Estimates for ideal, clean interfaces

Formula  Theory  Remark  Work of separation [J m-2]
MAX-phase Zr<sub>2</sub>InN(0001) on cubic TlBr(110)  ML-predicted r²SCAN+rVV10  this method failed a lab check: work of separation  1.63
orthorhombic Ta<sub>5</sub>B<sub>6</sub>(111) on orthorhombic Nb<sub>5</sub>B<sub>6</sub>(010)  ML-predicted r²SCAN+rVV10  -  5.4